Approximate values from a learned model for possibly hypothetical materials (not calculations)

Calculations on Zn0.1875Mg0.8125S0.5625Se0.4375/Ge on ZnSe(001) with ML-HSE06 + SOC (remark: this method failed a lab check) yield a conduction band offset of Ge with respect to Zn0.1875Mg0.8125S0.5625Se0.4375 of -0.3 eV.

With ML-HSE06 + SOC, we obtain for the interface of GaAs with GaP0.5Sb0.5, (001) orientation, at the in-plane lattice constant of GaAs (remark: this method failed a lab check) a conduction band offset of GaP0.5Sb0.5 with respect to GaAs of 0.3 eV.

With ML-HSE06 + SOC, we obtain for the interface of In0.3125Ga0.6875As with Al0.5625Ga0.4375As0.375Sb0.625, (001) orientation, at the in-plane lattice constant of InP (remark: this method failed a lab check) a conduction band offset of Al0.5625Ga0.4375As0.375Sb0.625 with respect to In0.3125Ga0.6875As of 1.0 eV.

With ML-HSE06 + SOC, we obtain for the interface of GaAs with In0.5625Ga0.4375P, (110) orientation, at the in-plane lattice constant of AlP (remark: this method failed a lab check) a conduction band offset of In0.5625Ga0.4375P with respect to GaAs of -0.1 eV.

With ML-HSE06 + SOC, we obtain for the interface of CdS with InAs0.625P0.375, (110) orientation, at the in-plane lattice constant of Cd0.4375Mg0.5625S (remark: this method failed a lab check) a conduction band offset of InAs0.625P0.375 with respect to CdS of 0.1 eV.

With ML-HSE06 + SOC, we obtain for the interface of Al0.125Ga0.875As0.375Sb0.625 with CdS0.875Se0.125, (001) orientation, at the in-plane lattice constant of InP (remark: this method failed a lab check) a conduction band offset of CdS0.875Se0.125 with respect to Al0.125Ga0.875As0.375Sb0.625 of -0.6 eV.

Calculations on Hg0.0625Mg0.9375Se/In0.875Al0.125P on GaAs0.6875P0.3125(001) with ML-HSE06 + SOC (remark: this method failed a lab check) yield a conduction band offset of In0.875Al0.125P with respect to Hg0.0625Mg0.9375Se of -0.2 eV.

With ML-HSE06 + SOC, we obtain for the interface of Al0.75Ga0.25As with Al0.5625Ga0.4375As0.125Sb0.875, (110) orientation, at the in-plane lattice constant of InP (remark: this method failed a lab check) a conduction band offset of Al0.5625Ga0.4375As0.125Sb0.875 with respect to Al0.75Ga0.25As of 0.1 eV.

With ML-HSE06 + SOC, we obtain for the interface of Hg0.0625Mg0.9375S0.625Te0.375 with Al0.75Ga0.25As, (001) orientation, at the in-plane lattice constant of Si0.5Ge0.5 (remark: this method failed a lab check) a conduction band offset of Al0.75Ga0.25As with respect to Hg0.0625Mg0.9375S0.625Te0.375 of 0.1 eV.

Calculations on the interface of ZnO with Al0.875Ga0.125N, (0001) orientation, at the in-plane lattice constant of ZnO with ML-HSE06 + SOC (remark: this method failed a lab check) yield a conduction band offset of Al0.875Ga0.125N with respect to ZnO of 1.4 eV.

Calculations on the interface of MgSe with In0.75Al0.1875Ga0.0625As0.75Sb0.25, (001) orientation, at the in-plane lattice constant of InP with ML-HSE06 + SOC (remark: this method failed a lab check) yield a conduction band offset of In0.75Al0.1875Ga0.0625As0.75Sb0.25 with respect to MgSe of -0.8 eV.

Calculations on the interface of MgSe0.375Te0.625 with In0.375Al0.625As, (001) orientation, at the in-plane lattice constant of GaSb with ML-HSE06 + SOC (remark: this method failed a lab check) yield a conduction band offset of In0.375Al0.625As with respect to MgSe0.375Te0.625 of -0.7 eV.

Calculations on the interface of MgS0.9375Te0.0625 with Cd0.6875Mg0.3125S, (001) orientation, at the in-plane lattice constant of GaAs with ML-HSE06 + SOC (remark: this method failed a lab check) yield a conduction band offset of Cd0.6875Mg0.3125S with respect to MgS0.9375Te0.0625 of -1.0 eV.

Calculations on the interface of CdS0.5625Te0.4375 with InAs0.4375P0.5625, (001) orientation, at the in-plane lattice constant of MgSe0.375Te0.625 with ML-HSE06 + SOC (remark: this method failed a lab check) yield a conduction band offset of InAs0.4375P0.5625 with respect to CdS0.5625Te0.4375 of -0.4 eV.

Calculations on ZnS0.375Te0.625/MgS0.25Te0.75 on InP(001) with ML-HSE06 + SOC (remark: this method failed a lab check) yield a conduction band offset of MgS0.25Te0.75 with respect to ZnS0.375Te0.625 of 0.4 eV.

Calculations on In0.25Ga0.75As0.8125P0.1875/In0.5625Al0.4375P on Zn0.375Cd0.625Te(001) with ML-HSE06 + SOC (remark: this method failed a lab check) yield a conduction band offset of In0.5625Al0.4375P with respect to In0.25Ga0.75As0.8125P0.1875 of 0.6 eV.

With ML-HSE06 + SOC, we obtain for the interface of In0.0625Al0.9375N with In0.25Al0.6875Ga0.0625N, (10−10) orientation, at the in-plane lattice constant of Al0.1875Ga0.8125N (remark: this method failed a lab check) a conduction band offset of In0.25Al0.6875Ga0.0625N with respect to In0.0625Al0.9375N of -0.9 eV.

With ML-HSE06 + SOC, we obtain for GaP0.625Sb0.375/Ge0.9375Sn0.0625 on Zn0.0625Cd0.9375S(110) (remark: this method failed a lab check) a conduction band offset of Ge0.9375Sn0.0625 with respect to GaP0.625Sb0.375 of -0.5 eV.

Calculations on In0.5625Al0.4375As0.3125Sb0.6875/Al0.1875Ga0.8125Sb on InP(001) with ML-HSE06 + SOC (remark: this method failed a lab check) yield a conduction band offset of Al0.1875Ga0.8125Sb with respect to In0.5625Al0.4375As0.3125Sb0.6875 of 0.2 eV.

Calculations on the interface of Si with Si0.5625Ge0.3125Sn0.125, (110) orientation, at the in-plane lattice constant of Ge with ML-HSE06 + SOC (remark: this method failed a lab check) yield a conduction band offset of Si0.5625Ge0.3125Sn0.125 with respect to Si of 0.3 eV.

Calculations on the interface of In0.5625Al0.4375As0.6875P0.3125 with GaSb, (001) orientation, at the in-plane lattice constant of InAs with ML-HSE06 + SOC (remark: this method failed a lab check) yield a conduction band offset of GaSb with respect to In0.5625Al0.4375As0.6875P0.3125 of 0.3 eV.

With ML-HSE06 + SOC, we obtain for Cd0.4375Mg0.5625S0.5Se0.5/Ge on GaAs(110) (remark: this method failed a lab check) a conduction band offset of Ge with respect to Cd0.4375Mg0.5625S0.5Se0.5 of 0.0 eV.

Calculations on the interface of InAs0.375P0.625 with In0.125Al0.625Ga0.25As0.4375Sb0.5625, (001) orientation, at the in-plane lattice constant of Al0.875Ga0.125Sb with ML-HSE06 + SOC (remark: this method failed a lab check) yield a conduction band offset of In0.125Al0.625Ga0.25As0.4375Sb0.5625 with respect to InAs0.375P0.625 of 0.8 eV.

Calculations on the interface of In0.5Ga0.5As0.5Sb0.5 with Zn0.5Cd0.5Se, (001) orientation, at the in-plane lattice constant of In0.82Al0.18As with ML-HSE06 + SOC (remark: this method failed a lab check) yield a conduction band offset of Zn0.5Cd0.5Se with respect to In0.5Ga0.5As0.5Sb0.5 of 0.0 eV.